ML estimates for known or invented materials:

Calculations on Be2P2Sr in P-3m1, No. 164 (calculated at 300 K) with ML-DFT (r2SCAN) yield a lattice thermal diffusivity of 8 mm²/s.
Calculations on Bi2O6S in Ccce, No. 68 (calculated at 300 K) with ML-DFT (r2SCAN) yield a lattice thermal diffusivity of 0.6 mm²/s.
Calculations on Al2CaMg3Te7 in P1, No. 1 (calculated at 300 K) with ML-DFT (r2SCAN) yield a lattice thermal diffusivity of 1.2 mm²/s.
Calculations on yttrium(III) selenate (Y2(SeO4)3) in R-3, No. 148 (calculated at 300 K) with ML-DFT (r2SCAN) yield a lattice thermal diffusivity of 0.4 mm²/s.
Calculations on thallium gallium selenide (TlGaSe2) in R3m, No. 160 (calculated at 300 K) with ML-r²SCAN+rVV10 yield a lattice thermal diffusivity of 0.6 mm²/s.
Calculations on VCu3O2(SeO3)2Cl in Pmmn (at 300 K) with ML-DFT (r2SCAN) yield a lattice thermal diffusivity of 0.7 mm²/s.
With ML-DFT (r2SCAN), we obtain for FO7W2Y in P2/c, No. 13 (calculated at 300 K) a lattice thermal diffusivity of 1.5 mm²/s.
With ML-r²SCAN+rVV10, we obtain for LiIn5Se8 in P-42m (at 300 K) a lattice thermal diffusivity of 2.4 mm²/s.
With ML-DFT (r2SCAN), we obtain for CoP3Si3 in P2_1, No. 4 (calculated at 300 K) a lattice thermal diffusivity of 14 mm²/s.
With ML-DFT (r2SCAN), we obtain for ClGd2O4Pr in Cmm2, No. 35 (calculated at 300 K) a lattice thermal diffusivity of 1.5 mm²/s.
With ML-r²SCAN+U, we obtain for B2BiO9SbTe in P3m1, No. 156 (calculated at 300 K) a lattice thermal diffusivity of 1.1 mm²/s.
With ML-DFT (r2SCAN), we obtain for BaCaN4Ti2 in P4mm, No. 99 (calculated at 300 K) a lattice thermal diffusivity of 2.7 mm²/s.
Calculations on CaZnOSe in P63mc (at 300 K) with ML-DFT (r2SCAN) yield a lattice thermal diffusivity of 2.8 mm²/s.
Calculations on NdNbO4 in I41/a (at 300 K) with ML-DFT (r2SCAN) yield a lattice thermal diffusivity of 1.6 mm²/s.
Calculations on Mg3N4W in Pmn2_1, No. 31 (calculated at 300 K) with ML-DFT (r2SCAN) yield a lattice thermal diffusivity of 18 mm²/s.
Calculations on xenotime-type lanthanum(III) phosphate (calculated at 300 K) with ML-DFT (r2SCAN) yield a lattice thermal diffusivity of 5 mm²/s.